Machine-learning estimates, not calculations

Fd-3m YIr2(100) on I4/mmm TiAl3(001) by estimated r2SCAN+rVV10 → work of interfacial separation 4.64 J/m2